Learned estimates of DFT results for possibly hypothetical materials:

We ran ML-r2SCAN+U on In3ScO6 (Pnma) and found that its F_vib(1000 K) is -228 meV/atom.
When Na3OH4 (Cmcm) is calculated with ML-DFT (r2SCAN), the F_vib(1000 K) is -127 meV/atom.
We ran ML-r2SCAN+rVV10 on BaAg2GeSe2S2 (C2) and found that its F_vib(1000 K) is -470 meV/atom.
When AgF4 (C2/c) is calculated with ML-r2SCAN+U+rVV10, the F_vib(1000 K) is -316 meV/atom.
We ran ML-DFT (r2SCAN) on BaCuPaS4 (P21/m) and found that its F_vib(1000 K) is -405 meV/atom.
We ran ML-DFT (r2SCAN) on PtGeF6 (R-3) and found that its F_vib(1000 K) is -265 meV/atom.
When PtInAs (F-43m) is calculated with ML-DFT (r2SCAN), the F_vib(1000 K) is -489 meV/atom.
We ran ML-DFT (r2SCAN) on SiPt2S4 (P21/m) and found that its F_vib(1000 K) is -307 meV/atom.
We ran ML-r2SCAN+rVV10 on Be2Cu3O2(NO3)2(SeO3)2 (Cmc21) and found that its F_vib(1000 K) is -171 meV/atom.
When SrCa(HPO4)2 (P21/c) is calculated with ML-DFT (r2SCAN), the F_vib(1000 K) is -122 meV/atom.
We ran ML-DFT (r2SCAN) on KBaPdTaO6 (C2) and found that its F_vib(1000 K) is -255 meV/atom.
When HgSnF6 (P-31c) is calculated with ML-DFT (r2SCAN), the F_vib(1000 K) is -340 meV/atom.
When KMnAs (P4/nmm) is calculated with ML-r2SCAN+rVV10, the F_vib(1000 K) is -423 meV/atom.
When Ca3Sb2O6 (P43) is calculated with ML-DFT (r2SCAN), the F_vib(1000 K) is -271 meV/atom.
When Li2CoGeS4 (Pc) is calculated with ML-DFT (r2SCAN), the F_vib(1000 K) is -299 meV/atom.
When GaS2 (P21) is calculated with ML-r2SCAN+rVV10, the F_vib(1000 K) is -338 meV/atom.
We ran ML-r2SCAN+U on Mn2Zn2O5 (C2/m) and found that its F_vib(1000 K) is -220 meV/atom.
When Sc3BO6 (Pnma) is calculated with ML-r2SCAN+U, the F_vib(1000 K) is -140 meV/atom.
We ran ML-DFT (r2SCAN) on OSi2 (Cmcm) and found that its F_vib(1000 K) is -187 meV/atom.
When CoPO4 (C2221) is calculated with ML-r2SCAN+U, the F_vib(1000 K) is -177 meV/atom.
When La2Pt4Ga3 (Cmce) is calculated with ML-r2SCAN+rVV10, the F_vib(1000 K) is -506 meV/atom.
When La2V2In3N (P4) is calculated with ML-DFT (r2SCAN), the F_vib(1000 K) is -421 meV/atom.
When DyNi2Si2 (P4/nmm) is calculated with ML-DFT (r2SCAN), the F_vib(1000 K) is -323 meV/atom.
When InBi3O6 (C2/m) is calculated with ML-r2SCAN+rVV10, the F_vib(1000 K) is -319 meV/atom.
When Nd3MoO6(BO3) (P63) is calculated with ML-DFT (r2SCAN), the F_vib(1000 K) is -209 meV/atom.
When CuFe6Ge6 (P6/mmm) is calculated with ML-DFT (r2SCAN), the F_vib(1000 K) is -361 meV/atom.
When Zr2Sn2AsO9 (P-6) is calculated with ML-DFT (r2SCAN), the F_vib(1000 K) is -231 meV/atom.
We ran ML-DFT (r2SCAN) on RbBa2HfTaO7 (P4/mmm) and found that its F_vib(1000 K) is -301 meV/atom.
When CoIn2TeSe3 (P1) is calculated with ML-r2SCAN+rVV10, the F_vib(1000 K) is -467 meV/atom.
When Ag3GaSiO5 (R3) is calculated with ML-DFT (r2SCAN), the F_vib(1000 K) is -295 meV/atom.
When ScNb2CuSO6 (Pbam) is calculated with ML-DFT (r2SCAN), the F_vib(1000 K) is -234 meV/atom.
We ran ML-DFT (r2SCAN) on HfB2 (P6/mmm) and found that its F_vib(1000 K) is -137 meV/atom.